| Formula | Functional | Remark | Formation energy [eV/atom] |
|---|---|---|---|
| amorphous Si89Sr6B5 oxynitride with 23% N | ML-r²SCAN+rVV10 | a learned potential made the glass | -2.45 |
| Zr0.76Hf0.16Ba0.08O1.23N0.46 glass | ML-r²SCAN+rVV10 | a learned potential made the glass | -3.08 |
| amorphous Ti63Y37 oxide | ML-r²SCAN+rVV10 | a learned potential made the glass | -3.56 |
| SnO2–HfO2–SiO2–Nb2O5 glass (45.8 mol% SnO2, 33.3 mol% HfO2, 16.7 mol% SiO2, 4.2 mol% Nb2O5) | ML-r²SCAN+rVV10 | a learned potential made the glass | -2.63 |
| amorphous Si61B24Li15 oxide | ML-r²SCAN+rVV10 | a learned potential made the glass | -2.82 |
| amorphous Si61N29H10 at 2.564 g/cm³ | ML-r²SCAN+rVV10 | a learned potential made the glass | -0.37 |
| ZrO2-SiO2 glass (molar ratio 80:20) | ML-r²SCAN+rVV10 | a learned potential made the glass | -3.51 |
| non-crystalline Ni47W24Co19Al10 (at.%) | ML-r2SCAN | a learned potential made the glass | 0.05 |
| Ti44C33H23 glass (at.%, density 1.916 g/cm³) | ML-r²SCAN+rVV10 | a learned potential made the glass | -0.48 |
| TiO2–MgO glass (83 mol% TiO2, 17 mol% MgO) | ML-r²SCAN+rVV10 | a learned potential made the glass | -3.27 |
| amorphous Ti37Co37Al26 oxide | ML-r²SCAN+rVV10 | a learned potential made the glass | -2.80 |
| Al2O3–SiO2–P2O5 glass (25.9 mol% Al2O3, 51.9 mol% SiO2, 22.2 mol% P2O5) | ML-r²SCAN+rVV10 | a learned potential made the glass | -2.85 |
| amorphous Zr47Ti28Al25 | ML-r2SCAN | a learned potential made the glass | -0.10 |
| SnO2–ZnO–La2O3 glass (53.1 mol% SnO2, 33.9 mol% ZnO, 13 mol% La2O3) | ML-r²SCAN+rVV10 | a learned potential made the glass | -2.17 |
| B13C42Si45 glass (density 2.400 g/cm³) | ML-r²SCAN+rVV10 | a learned potential made the glass | 0.29 |
| amorphous Si48C30N6H16 at 2.253 g/cm³ | ML-r²SCAN+rVV10 | a learned potential made the glass | 0.08 |